Estimates, from a fitted model

Co4Nb3Ca (P4/mmm, No. 123) (RT): ML-estimated lattice constant a = 4.107 Å